{"compound": "In₇BSe₂₀", "space_group": "Cm", "method": "ML-r2SCAN+rVV10 and r2SCAN", "hydrostatic d coefficient magnitude [pC/N]": 9.43}
{"compound": "GaF", "space_group": "C2", "method": "ML-r2SCAN+rVV10 and r2SCAN", "hydrostatic d coefficient magnitude [pC/N]": 7.45}
{"compound": "Mn3GeSe2F6", "space_group": "C2", "method": "ML-r2SCAN+U and HSE06", "hydrostatic d coefficient magnitude [pC/N]": 1.54}
{"compound": "Zn₂Cd₃HgTe₂S₄", "space_group": "Cm", "method": "ML-DFT (r2SCAN)", "hydrostatic d coefficient magnitude [pC/N]": 1.08}
{"compound": "NiRhTeO₆", "space_group": "P4₂nm", "method": "ML-PBEsol+U", "hydrostatic d coefficient magnitude [pC/N]": 0.32}
{"compound": "Sr₃CaZr₄O₁₂", "space_group": "Pm", "method": "ML-DFT (r2SCAN)", "hydrostatic d coefficient magnitude [pC/N]": 0.61}
{"compound": "Ti11CuO24", "space_group": "P1", "method": "ML-r2SCAN+U and HSE06", "hydrostatic d coefficient magnitude [pC/N]": 2.77}
{"compound": "Zn₂Cd₅S₇", "space_group": "I4̄m2", "method": "ML-DFT (r2SCAN)", "hydrostatic d coefficient magnitude [pC/N]": 0.00}
{"compound": "MgZnTe₂", "space_group": "Pmc2₁", "method": "ML-DFT (r2SCAN)", "hydrostatic d coefficient magnitude [pC/N]": 0.46}
{"compound": "Ag2SnSe2O", "space_group": "Cmc21", "method": "ML-r2SCAN+rVV10 and r2SCAN", "hydrostatic d coefficient magnitude [pC/N]": 5.54}
{"compound": "ZnLuON", "space_group": "Pca2₁", "method": "ML-DFT (r2SCAN)", "hydrostatic d coefficient magnitude [pC/N]": 3.64}
{"compound": "GeW₂O₈", "space_group": "P2₁3", "method": "ML-DFT (r2SCAN)", "hydrostatic d coefficient magnitude [pC/N]": 0.03}
{"compound": "Ba₃In₄O₉", "space_group": "R3", "method": "ML-DFT (r2SCAN)", "hydrostatic d coefficient magnitude [pC/N]": 1.72}
{"compound": "Li₂SnSe₂S", "space_group": "Cmc2₁", "method": "ML-r2SCAN+rVV10 and r2SCAN", "hydrostatic d coefficient magnitude [pC/N]": 1.50}
{"compound": "ScPSe3S", "space_group": "P1", "method": "ML-r2SCAN+rVV10 and r2SCAN", "hydrostatic d coefficient magnitude [pC/N]": 3.33}
{"compound": "ZnBeSe2", "space_group": "Pna21", "method": "ML-DFT (r2SCAN)", "hydrostatic d coefficient magnitude [pC/N]": 0.37}
{"compound": "Nb₃SeI₇", "space_group": "P6₃", "method": "ML-r2SCAN+rVV10 and r2SCAN", "hydrostatic d coefficient magnitude [pC/N]": 4.89}
{"compound": "Zn₂Mo₃O₈", "space_group": "P6₃mc", "method": "ML-r2SCAN+U and HSE06", "hydrostatic d coefficient magnitude [pC/N]": 0.93}
{"compound": "AlS", "space_group": "R3m", "method": "ML-r2SCAN+rVV10 and r2SCAN", "hydrostatic d coefficient magnitude [pC/N]": 1.60}
{"compound": "Gd₃BeAlTe₇", "space_group": "P6₃", "method": "ML-r2SCAN and HSE06", "hydrostatic d coefficient magnitude [pC/N]": 5.97}
{"compound": "Nb₂O₅", "space_group": "Cm", "method": "ML-DFT (r2SCAN)", "hydrostatic d coefficient magnitude [pC/N]": 6.88}
{"compound": "SrSnSe₂", "space_group": "Pm", "method": "ML-DFT (r2SCAN)", "hydrostatic d coefficient magnitude [pC/N]": 10.09}
{"compound": "CuCdInS3", "space_group": "Cm", "method": "ML-DFT (r2SCAN)", "hydrostatic d coefficient magnitude [pC/N]": 0.48}
{"compound": "CuGaCr₄Se₈", "space_group": "F4̄3m", "method": "ML-DFT (r2SCAN)", "hydrostatic d coefficient magnitude [pC/N]": 0.00}
{"compound": "ZnBeS₂", "space_group": "I4̄2d", "method": "ML-DFT (r2SCAN)", "hydrostatic d coefficient magnitude [pC/N]": 0.00}
{"compound": "CuZrTaS₅", "space_group": "Cmc2₁", "method": "ML-DFT (r2SCAN)", "hydrostatic d coefficient magnitude [pC/N]": 2.71}
{"compound": "Li₁₀B₁₄O₂₅Cl₂", "space_group": "F23", "method": "ML-DFT (r2SCAN)", "hydrostatic d coefficient magnitude [pC/N]": 0.00}
{"compound": "LiNb₂Cu₇Si₄S₁₄", "space_group": "C2", "method": "ML-r2SCAN and PBEsol+U", "hydrostatic d coefficient magnitude [pC/N]": 0.69}
{"compound": "Zn₂SnGeP₄", "space_group": "I4̄", "method": "ML-DFT (r2SCAN)", "hydrostatic d coefficient magnitude [pC/N]": 0.03}
{"compound": "ScSbS3", "space_group": "R3m", "method": "ML-r2SCAN+rVV10 and r2SCAN", "hydrostatic d coefficient magnitude [pC/N]": 20.02}
{"compound": "TaPtAl", "space_group": "F4̄3m", "method": "ML-DFT (r2SCAN)", "hydrostatic d coefficient magnitude [pC/N]": 0.01}